{"compound": "Tc in Mo at 650 K", "method": "ML-r²SCAN", "grain-boundary segregation free energy ΔG_seg [eV]": -0.36}
{"compound": "P solute in hcp Co at 850 K", "method": "ML-r²SCAN", "grain-boundary segregation free energy ΔG_seg [eV]": -0.76}
{"compound": "copper containing dissolved tin at 800 kelvin", "method": "ML-r²SCAN", "grain-boundary segregation free energy ΔG_seg [eV]": -0.60}
{"compound": "nickel containing dissolved beryllium at 700 kelvin", "method": "ML-r²SCAN", "grain-boundary segregation free energy ΔG_seg [eV]": -0.38}
{"compound": "nickel containing dissolved hydrogen at 500 kelvin", "method": "ML-r²SCAN", "grain-boundary segregation free energy ΔG_seg [eV]": -0.29}
{"compound": "Ca in Cu at 700 K", "method": "ML-r²SCAN", "grain-boundary segregation free energy ΔG_seg [eV]": -1.35}
{"compound": "ruthenium containing dissolved yttrium at 400 kelvin", "method": "ML-r²SCAN", "grain-boundary segregation free energy ΔG_seg [eV]": -1.16}
{"compound": "F in Ni at 850 K", "method": "ML-r²SCAN", "grain-boundary segregation free energy ΔG_seg [eV]": -1.41}
{"compound": "iridium containing dissolved sulfur at 500 kelvin", "method": "ML-r²SCAN", "grain-boundary segregation free energy ΔG_seg [eV]": -1.90}
{"compound": "silver containing dissolved antimony at 450 kelvin", "method": "ML-r²SCAN", "grain-boundary segregation free energy ΔG_seg [eV]": -0.19}
{"compound": "iridium containing dissolved strontium at 500 kelvin", "method": "ML-r²SCAN", "grain-boundary segregation free energy ΔG_seg [eV]": -2.29}
{"compound": "nickel containing dissolved fluorine at 500 kelvin", "method": "ML-r²SCAN", "grain-boundary segregation free energy ΔG_seg [eV]": -1.47}
{"compound": "molybdenum containing dissolved iodine at 650 kelvin", "method": "ML-r²SCAN", "grain-boundary segregation free energy ΔG_seg [eV]": -1.73}
{"compound": "Sb in Ta at 400 K", "method": "ML-r²SCAN", "grain-boundary segregation free energy ΔG_seg [eV]": -0.76}
{"compound": "nickel containing dissolved hafnium at 600 kelvin", "method": "ML-r²SCAN", "grain-boundary segregation free energy ΔG_seg [eV]": -0.90}
{"compound": "copper containing dissolved titanium at 750 kelvin", "method": "ML-r²SCAN", "grain-boundary segregation free energy ΔG_seg [eV]": -0.43}
{"compound": "tantalum containing dissolved osmium at 500 kelvin", "method": "ML-r²SCAN", "grain-boundary segregation free energy ΔG_seg [eV]": -0.39}
{"compound": "aluminum containing dissolved sulfur at 550 kelvin", "method": "ML-r²SCAN", "grain-boundary segregation free energy ΔG_seg [eV]": -1.06}
{"compound": "tungsten containing dissolved chlorine at 550 kelvin", "method": "ML-r²SCAN", "grain-boundary segregation free energy ΔG_seg [eV]": -2.81}
{"compound": "molybdenum containing dissolved niobium at 700 kelvin", "method": "ML-r²SCAN", "grain-boundary segregation free energy ΔG_seg [eV]": -0.12}
{"compound": "molybdenum containing dissolved indium at 900 kelvin", "method": "ML-r²SCAN", "grain-boundary segregation free energy ΔG_seg [eV]": -0.89}
{"compound": "nickel containing dissolved potassium at 700 kelvin", "method": "ML-r²SCAN", "grain-boundary segregation free energy ΔG_seg [eV]": -1.99}
{"compound": "aluminum containing dissolved technetium at 550 kelvin", "method": "ML-r²SCAN", "grain-boundary segregation free energy ΔG_seg [eV]": -0.28}
{"compound": "palladium containing dissolved beryllium at 900 kelvin", "method": "ML-r²SCAN", "grain-boundary segregation free energy ΔG_seg [eV]": -0.51}